Machine-learning estimates for materials that may not exist.

When AlZr3 (P6_3/mmc, #194) is calculated with ML-DFT (r2SCAN), the bulk modulus B is 103 GPa. We ran ML-r²SCAN with HSE06 band edges on O replacing F (OF) in potassium magnesium trifluoride (Pm-3m, #221) (remark: further charges may be stable) and found that its E(0/+) - E_VBM is 1.63 eV.